Properties predicted by machine learning for possibly hypothetical materials (not simulated directly).

amorphous Lu63Hf37 oxide
functional: ML-r2SCAN+rVV10
remark: a learned potential made the glass
material density: 9.35 g cm⁻³

amorphous Sn70Ni24Zn6 oxide
functional: ML-r2SCAN+rVV10
remark: a learned potential made the glass
material density: 6.43 g cm⁻³

amorphous Ge20Sb9Te71
functional: ML-r2SCAN+rVV10
remark: a learned potential made the glass
material density: 5.56 g cm⁻³

a-Zr36Ti25Ni12Si27 (at.%)
functional: ML-DFT-r2SCAN
remark: a learned potential made the glass
material density: 5.67 g cm⁻³